These calculated values have been blurred a little, so none is exact.

Our approximate HSE06 estimate of the E_b for neutral pair from neutral constituents (> 0 is attractive) for Li on Zn's site next to Li on Zn's site in InGaZnO4 (P2/m, an ordered alloy) (remark: the host may rearrange around Li_Zn–Li_Zn(0)) is 0.62 eV.
Approximate r2SCAN+rVV10 with HSE06 band edges predicts the conduction-band offset (top layer minus the bottom layer) for HgI2 on WSi2N4 to be about -1.4 eV.
Estimated valence-band offset (film minus the substrate) for the I4_1/a BaAu2O4(112)/Fm-3m BaS(100) interface (approximate r2SCAN+rVV10 with HSE06 band edges): about -0.10 eV.
We report the approximate HSE06 E_b for neutral pair from neutral constituents (> 0 is attractive) for the C–H complex (C_{Ga}–H_{i}) in GaN as about 3.85 eV.
Note that the approximate HSE06+SOC conduction-band offset (second layer minus the first layer) for a Ge/SiSn (Sn fraction 0.0625) heterostructure on a (110) Si substrate is about -0.31 eV.
Density functional theory with approximate r2SCAN with HSE06 band edges puts the E_F − E_v at the interface for Ca on top of ZnTe(001) (remark: this method failed a lab check: a barrier's change between two contacts on one III–V crystal; this method failed a lab check: a barrier's change between two nitrides or other such compounds on Si or Ge) at about 1.5 eV.
The approximate r²SCAN value of the change in the band discontinuities (GaP minus silicon) for O as an interstitial at the interface of GaP on Si(001) (1.69×10¹⁴ per cm²) is about 0.1 eV.
Using approximate r²SCAN, we find that the maximum E_saddle among steps that move the dopant for Mo migration by the vacancy mechanism in Al (Fm-3m, fcc, on Al's site, paired with a vacancy of Al) is about 2.3 eV.
According to approximate HSE06, the migration barrier in the (0 0 1) plane for interstitial Ga diffusion in rhombohedral YOF (R-3m, No. 166, 1+ charge state) equals 1.5 eV.
Result for Co with Si in solid solution (700 K), approximate r²SCAN level, minimum segregation energy: about -0.55 eV.
In the case of the Te–vacancy complex (Te_{As}–V_{As}) in CuAu-type In0.5Ga0.5As (ordered mixed crystal), the metastable donor level (+1/0) below E_c from approximate HSE06 is 0.2 eV.
Modelling the Pm-3m SmRh(111)/P6_3/mmc WS2(0001) interface (remark: this method failed a lab check: a barrier's change between two metals on one substrate; 4f levels left out) with approximate r2SCAN+rVV10 with HSE06 band edges, one finds that the E_c − E_F at the interface is about 0.23 eV.
System: the C–O complex (C_{S}–O_{S}) in 2H-WS2 (remark: C_S–O_S(0) has its parts in two layers); functional: approximate HSE06; E_b for neutral pair from neutral constituents (> 0 is attractive): about 0.40 eV.
Applied to 1L-Mo0.25W0.75S2/1L-WS2, approximate r2SCAN+rVV10 with HSE06 band edges gives the conduction-band offset (top layer minus the bottom layer) as about -0.3 eV.
Here the E_b for neutral pair from neutral constituents (> 0 is attractive) for the As–H complex (As_{Ga}–H_{i}) in GaAs is given by approximate HSE06 as 1.57 eV.
